Estimates, from a fitted model

ML-estimated E_g [eV]
Ca₃.₃₅Nd₀.₁₆₅Pr₀.₄₉₅Bi₃, 0.33
DyIn₃Se₆, 1.08
Ge0.06Sn0.94S, 1.14
Bi₃KSe₅, 0.48
NdLaS3, 2.21
VGdBa₂O₆, 3.08
Cs₄Si₃S₁₄, 3.11
monoclinic Dy₂Te₄Se₁₀.₈₉S₀.₁₁ (space group C2/c), 0.99
OsAgCl₅, 1.29
GaNaI₄, 3.28
Gd₀.₉₈Eu₀.₀₁Sm₀.₀₁B₀.₉₅Bi₀.₀₅O₃, 5.07
GePPt, 0.78
Ca₂SbTe₂O₇, 3.72
Rb2AgBiBr3.98I2.02, 2.14
EuCsSiSe₄, 1.51
Lu₀.₆₁Nd₀.₃₉VO₄, 3.58
Sr2AlNb0.97Sb0.03O6 (space group Fm-3m), 3.82
SrS₀.₉₉O₀.₀₁, 4.32
tetragonal AgGaGe₀.₈Si₀.₂Se₄ (space group I4̄2d), 2.11
K₄P₅SnAg₂S₁₅, 2.39
CaAl₁.₉₅Ga₀.₀₅S₄, 4.66
Rb₀.₂₅Cs₀.₇₅I, 5.78
As₀.₅₉P₀.₄₁, 0.18
K₀.₂Li₀.₈YbSe₂, 1.89
K₂.₉₄Rb₀.₀₆Ga₃Ge₇S₂₀, 3.22
tetragonal ZnIn₂Se₂.₉₃Te₁.₀₇ (space group I4̄2m), 1.66
Rb9Y6Au2Br33, 2.44
BaTiAs₂O₈, 3.32
CuFeSF, 1.66
Sn₀.₉₈Ti₀.₀₂O₂, 3.86
Mg₂Na₂S₃, 4.00
AsSCl, 2.69